Estimates from a network trained on simulations for known or invented materials (not simulated directly):

## manganese nickel tantalum oxide Mn2NiTa2O8 (C2/c)
ML-r2SCAN+U results
electron band mass: 6.1 m_0

## magnesium iridium oxide Mg2IrO4 (C222_1)
ML-r2SCAN+U results
electron band mass: 7.0 m_0

## SnSr4K6GeTe12 (C2/m)
ML-r2SCAN+rVV10 results
electron band mass: 0.89 m_0

## silver thallium bismuth bromide Ag2TlBiBr6 (R-3)
ML-r2SCAN+rVV10 results
electron band mass: 0.76 m_0

## magnesium zinc telluride Mg3ZnTe4 (I-42m)
ML-HSE06 with spin-orbit coupling where it matters, over all directions results
electron band mass: 0.208 m_0

## Al9H12Cl2O3S (P-1)
ML-r2SCAN+rVV10 results
electron band mass: 1.65 m_0

## cesium rubidium yttrium selenide Cs2RbY3Se12 (P4/nbm)
ML-r2SCAN+rVV10 results
electron band mass: 0.52 m_0

## C7Tl7Cl2BrO2S (P-1)
ML-r2SCAN+rVV10 results
electron band mass: 0.73 m_0